Surrogate-model predictions

Task: estimate the estimated r2SCAN+rVV10 result for P42/mnm FeGa3(001) on Fm-3m MgSe(100).
Answer: work of interfacial separation 0.58 J/m^2

Q: What does estimated r2SCAN+rVV10 give for Fm-3m Ag(111) on R-3 La4Ti3O12(0001) (remark: this method failed a lab check: work of separation)?
A: The work of interfacial separation is 0.72 J/m^2.

Task: estimate the estimated r2SCAN+rVV10 result for P4/mmm FePt(101) on top of I4/mmm In(001).
Answer: work of interfacial separation 2.39 J/m^2

Q: What does estimated r2SCAN+rVV10 give for I4/mmm Gd$_{2}$BiO$_{2}$(001) on top of P-3m1 SiTe$_{2}$(0001)?
A: The work of interfacial separation is 2.35 J/m^2.

Q: What does estimated r2SCAN+rVV10 give for P63/mmc Ru2B3(10-12) on Pm-3m ScPd3(100)?
A: The work of interfacial separation is 4.06 J/m^2.

Task: estimate the estimated r2SCAN+rVV10 result for Fm-3m Ca(110) on P63/mmc ZrNi3(10-10).
Answer: work of interfacial separation 2.56 J/m^2

Task: estimate the estimated r2SCAN+rVV10 result for Cmcm Nb$_{2}$B$_{3}$(010) on top of P4$_{2}$/mnm ZnF$_{2}$(110) (remark: this method failed a lab check: work of separation).
Answer: work of interfacial separation 1.81 J/m^2

Q: What does estimated r2SCAN+rVV10 give for P4/nmm Ba$_{2}$OTe(001) on top of Pnnm RuP$_{2}$(010)?
A: The work of interfacial separation is 0.56 J/m^2.

Task: estimate the estimated r2SCAN+rVV10 result for Fm-3m HoTe(100) on top of R-3m CuCrO$_{2}$(1-102) (remark: this method failed a lab check: work of separation).
Answer: work of interfacial separation 1.28 J/m^2

Q: What does estimated r2SCAN+rVV10 give for P6/mmm AlB$_{2}$(0001) on top of P6$_{3}$22 Ni$_{3}$N(0001)?
A: The work of interfacial separation is 4.69 J/m^2.

Task: estimate the estimated r2SCAN+rVV10 result for Cmcm ZrGe$_{2}$(001) on top of P4/mmm NbRu(101).
Answer: work of interfacial separation 3.75 J/m^2

Task: estimate the estimated r2SCAN+rVV10 result for Pm-3m VRh3(110) on P6/mmm ZrB2(10-11).
Answer: work of interfacial separation 4.53 J/m^2